Neither calculated nor measured, every value below is a machine-learned model's estimate of what the named method would find. Some random noise has been added.

Next is Sc on Si's site next to interstitial O in 4H-SiC (P63mc), where ML-HSE06 puts the E_bind for neutral pair from neutral constituents (positive means attraction) at about 1.11 eV.
Estimated association energy (neutral pair from neutral constituents, energy released on pairing) for a bismuth atom occupying a nitrogen lattice site neighboring an oxygen monovacancy in Si2N2O (Cmc2_1) (ML-HSE06): about 0.7 eV.
The value we adopt for the ML-r²SCAN+rVV10 separation energy per unit area (after relaxation, impurity kept on the side that minimizes the energy) of Cu(001) bonded to V2C(111) with 13.5 O atoms per square nanometre in between (remark: this method has passed no lab check, and failed one on pairs that react) is about 1.6 J/m2.
Method: ML-HSE06; property: binding energy (positive if they attract) (between neutral defects); structure: the oxygen–zirconium complex (Oᵢ–Zr_{Ge}) in Ge; value: 2.1 eV.
For a system consisting of a layer of TiN(001) on a substrate of C49-type TiSi2(001) with 10.5 C atoms per square nanometre sandwiched between them (remark: not checked against measurements), the ML-r2SCAN impurity-modified work of separation is 0.4 J/m2.
For an extra Mn atom between lattice sites at the junction of a-Al0.6Ti0.4O1.7 and Si(001) (remark: an idealized interface; a learned potential made the glass), the best-site segregation energy expected from ML-r2SCAN is about 0.30 eV.
In the case of an extra B atom between lattice sites at the interface between CuGa2 (relaxed from COD 1524302) and Ge(110) (remark: an idealized interface), the interfacial segregation energy from ML-r2SCAN is -2.6 eV.
ML-r²SCAN+rVV10 predicts the impurity-modified work of separation for Cr(110) bonded to VC(110) with Ti at 0.17 monolayer coverage in between (remark: this method has passed no lab check, and failed one on pairs that react) to be 3.6 J/m2.
Note on the Au(111)/LiTaO3(10-10) interface after the addition of Cl at 0.70 monolayer coverage (remark: not checked against measurements): relaxed work of separation (cost per unit area of detaching the film, with the impurity on the more favourable face) with ML-r2SCAN is about 0.3 J/m2.
We consider an interstitial H atom sitting between the Sc3Si5 (AlB2 type with ordered vacancies) film and the Si(001) surface (remark: an idealized interface), for which the ML-r2SCAN segregation energy (minimum dopant energy over interface sites minus its energy within the semiconductor) is -1.8 eV.
